Machine-learning estimates, not calculations

1. Si2N2O in Cmc21, No. 36, vacancy–Cl complex (V_Si–Cl_i): surrogate HSE (remark: shallow levels aren't counted) charge-state transition level (1+/0) referenced to the VBM 1.74 eV
2. theta-Al2O3, F–Cu complex (F_O–Cu_i): ML-estimated HSE (remark: shallow levels aren't counted) charge-state transition level (3+/2+) referenced to the VBM 1.54 eV
3. GaSb, Pd interstitial migration, +1 charge state: ML-predicted r²SCAN migration barrier 0.25 eV
4. wurtzite BeO in P63mc, No. 186, Sr–F complex (Sr_Be–F_i): surrogate HSE Eb ((Sr_Be–F_i)^2+ formed from Sr_Be^1+ + F_i^1+, positive if bound) 0.64 eV
5. ordered Hf0.5Zr0.5O2 in Pc, No. 7, I–Be complex (I_O–Be_i), an ordered alloy: ML-HSE (remark: shallow levels aren't counted) charge-state transition level (7+/5+) under the CBM 5.27 eV
6. 2H-MoS2 in P63/mmc, Re on Mo's site next to Ti on Mo's site: ML-predicted HSE Eb ((Re_Mo–Ti_Mo)^1- formed from Re_Mo^1+ + Ti_Mo^2-, positive if bound) 0.84 eV
7. GaP in F-43m, As migration by the interstitial mechanism, zinc-blende, charge +3: estimated r²SCAN migration barrier 1.47 eV
8. SnO2 in P42/mnm, Re migration by the interstitial mechanism, rutile, charge +3: surrogate r²SCAN migration barrier 1.42 eV
9. hafnon (HfSiO4), Al–B complex (Al_Si–B_Hf): ML-HSE (remark: shallow levels aren't counted) charge-state transition level (2-/3-) referenced to the VBM 6.72 eV
10. 2H-WSe2 in P63/mmc, Ge on W's site next to interstitial N: ML-HSE Eb ((Ge_W–N_i)^1- formed from Ge_W^1- + N_i^0, positive if bound) 1.14 eV
11. rhombohedral YOF, vacancy-mediated Mn diffusion on the Y sublattice, -4 charge state: ML-estimated r²SCAN migration barrier 2.85 eV
12. cubic BAs, Na–Fe complex (Na_B–Fe_i): ML-predicted HSE (remark: shallow levels aren't counted) charge-state transition level (1+/0) referenced to the VBM 0.2 eV
13. CdTe, Br–N complex (Br_Te–N_Te): estimated HSE Eb (Fermi level at the conduction band minimum, positive if bound) 0.38 eV
14. AlAs, I–Co complex (I_As–Co_i): ML-estimated HSE (remark: shallow levels aren't counted) charge-state transition level (1+/0) referenced to the VBM 1.92 eV
15. monoclinic HfO2, As–C complex (As_Hf–C_Hf): estimated HSE Eb (Fermi level at the host's own trapped hole's level, positive if bound) 0.57 eV
16. Si, Nb–S complex (Nb_Si–S_Si): ML-predicted HSE (remark: shallow levels aren't counted) charge-state transition level (1+/0) under the CBM 0.28 eV
17. wurtzite GaN in P63mc, C on Ga's site next to Hf on Ga's site: ML-predicted HSE Eb (neutral pair from neutral constituents, positive if bound) 0.73 eV
18. hexagonal La2O3 in P-3m1, As on La's site next to interstitial H: ML-estimated HSE Eb (neutral pair from neutral constituents, positive if bound) 1.79 eV
19. 4H-SiC, Bi–Cl complex (Bi_Si–Cl_C): ML-predicted HSE Eb (neutral pair from neutral constituents, positive if bound) 1.94 eV
20. h-BN in P63/mmc, Nb on B's site next to a vacancy of N: surrogate HSE Eb ((Nb_B–V_N)^3+ formed from Nb_B^2+ + V_N^1+, positive if bound) 0.4 eV
21. beta-Si3N4, C–Sr complex (C_Si–Sr_Si): ML-estimated HSE Eb (neutral pair from neutral constituents, positive if bound) 1.98 eV
22. Ge, Ag–F complex (Ag_Ge–F_i): ML-estimated HSE (remark: shallow levels aren't counted) charge-state transition level (1+/0) referenced to the VBM 0 eV
23. zinc-blende SiGe in F-43m, Sb on Si's site next to interstitial K, an ordered alloy: ML-HSE Eb (neutral pair from neutral constituents, positive if bound) 0.03 eV
24. InGaZnO4 in P2/m, Ca on Ga's site next to W on In's site, an ordered alloy: ML-predicted HSE Eb ((Ca_Ga–W_In)^1+ formed from Ca_Ga^1- + W_In^2+, positive if bound) 0.74 eV